Approximate values from a learned model for real and hypothetical materials (not simulated directly)

Calculations on Ba3FeC3 in R3m, No. 160 (evaluated at temperature T = 300 K) with ML-DFT-r2SCAN yield an isotopically pure lattice thermal conductivity of 3 W/(m K). Calculations on Sr vacancy (V_Sr) diffusion in RbSr2Y4Mg10Ge11 in P4/mmm, No. 123 (path: the easiest) with ML-r²SCAN on a learned potential's paths yield a migration barrier of 1.8 eV. Calculations on MgAl3O in P4/mmm with ML-r²SCAN+rVV10 yield a bulk modulus of 96 GPa. Calculations on CdAl4N4S in R3m, No. 160 with ML-DFT-r2SCAN yield an energy of formation of -1.3 eV per atom. With ML-DFT-r2SCAN, we obtain for La12Y6Ga in P-3 a plasma frequency of 1.7 eV. With ML-r²SCAN+rVV10, we obtain for amorphous As12Ge24Se64 (remark: a learned potential made the glass) a Young's modulus of 15 GPa. With ML-DFT-r2SCAN, we obtain for NbB2 in contact with ZnSe (110) an interface energy of 1.2 J/m². Calculations on the PbFCl-type CaHBr (001)/TiO2 (101) [P42/mnm] interface, fit 4 with ML-r²SCAN+rVV10 (remark: this method failed a lab check) yield a work of separation of 0.3 J/m². Calculations on LaNiAuGa2 in P4/nmm, No. 129 with ML-r²SCAN, from the Fermi surface yield a mean plasma frequency of 4.4 eV. Calculations on Zr (0001) on rhombohedral trifluoride-structured AlF3 (11−20) with ML-r²SCAN+rVV10 (remark: this method failed a lab check) yield a work of separation of 1.2 J/m². With ML-r²SCAN with HSE06 band edges, we obtain for Cl on O's site in Ra2Ti3O8 in P21/c (in the growth that favours it most) (remark: further charges may be stable) a formation energy with Fermi level in mid gap of 0.1 eV. With ML-r²SCAN+U, we obtain for Eu15Cu2SnS6O24 in R-3c, No. 167 a shear modulus of 43 GPa. Calculations on ZnOsIrO6 in P-31c, No. 163 with ML-DFT-r2SCAN yield a predicted band gap of 0.0 eV. With ML-DFT-HSE06, we obtain for K3NaAc3LaZn4N8 in P1, No. 1 a predicted band gap of 1.5 eV. With ML-DFT-r2SCAN, we obtain for Gd2Al9 in P21/c, No. 14 a predicted band gap of 0.0 eV. With ML-DFT-HSE06, we obtain for interstitial H in Zr3N4 in I-43d, No. 220 (remark: further charges may be stable) a transition level above valence band (+1/0) of 1.6 eV.